Formula, Theory, Remark, Effective work function [eV]
interface between Lu3Hf and amorphous HfO2, ML-r2SCAN, a learned potential made the glass; this method failed a lab check, 3.33
interface between Ga3Ru and amorphous ZrO2, ML-r2SCAN, a learned potential made the glass; this method failed a lab check, 3.86